In place of calculations or measurements, all entries below give a machine-learned model's estimate of what the named method would yield. Some random noise has been added.

Estimated r2SCAN puts the interface segregation energy for N on the Si sublattice located at the SiGe(001)/amorphous La0.9Ga0.1O1.5 boundary (remark: an idealized interface; a learned potential made the glass) at about -1.7 eV.
The interface segregation energy obtained with estimated r2SCAN for the amorphous Al0.9Mg0.1O1.45/SiGe(001) heterointerface hosting Zr at an interstitial site (remark: an idealized interface; a learned potential made the glass) is -3.3 eV.
The short answer is that the estimated r2SCAN+rVV10 impurity-modified work of separation for Ni(001) in contact with TiO2-ended BaTiO3(001) (cubic perovskite structure) across an interface containing 5.0 C atoms per square nanometre (remark: this method failed a lab check: a work of adhesion's change between two substrates) is 1.3 J/m2.
Estimated HSE06 | substitutional Ru on the Al site immediately neighbouring the Al_i defect in rhombohedral LaAlO3 | binding energy (cost of moving the two defects far apart, all species neutral) | about 4.2 eV
Result for the first-neighbour pair formed by a single H interstitial and interstitial Cr in SiGe (F-43m), estimated HSE06 level, neutral binding energy (referenced to the two isolated neutral defects, positive if pairing is favoured): about 1.23 eV.
Estimated interfacial work of separation (both surfaces relaxed, impurity retained by the one that binds it more strongly) for the RuAl(110)/VC(001) (rock salt structure) interface after the addition of an amount of Mg equivalent to 0.83 ML (remark: this method has passed no lab check, and failed one on pairs that react) (estimated r2SCAN+rVV10): 2.75 J/m².
For the work of separation (relaxed, with the impurity staying on whichever surface gives the lower energy) of an overlayer of CuAu(101) on LiF(001) (rock salt structure) with 1.0e15 atoms/cm² of Mn at the buried interface (remark: not checked against measurements), estimated r2SCAN yields 0.6 J/m².
Property: best-site segregation energy (interface minus semiconductor interior); system: a single Sn atom replacing Si at an interface site in the PtSn4/Si(110) stack (remark: an idealized interface); estimated r2SCAN value: about -0.3 eV.
Result for the In(101)/wurtzite-type ZnO(11-20) boundary decorated with Cl at a coverage of 1.17 ML (remark: this method failed a lab check: a work of adhesion's change between two substrates), estimated r2SCAN+rVV10 level, work of separation (relaxed, with the impurity staying on whichever surface gives the lower energy): 1.0 J/m2.
Next is the Mg-on-Si substitution at the junction of Ni2Ga3 (relaxed from COD 7221118) and Si(001) (remark: an idealized interface), where estimated r2SCAN puts the minimum segregation energy (interface minus semiconductor interior, at the most favourable site) at -2.7 eV.
[estimated HSE06] The stepwise interstitial binding energy for a single SnV defect in Ge (Fd-3m) after capturing an interstitial F atom (remark: all defects neutral) is 1.9 eV.
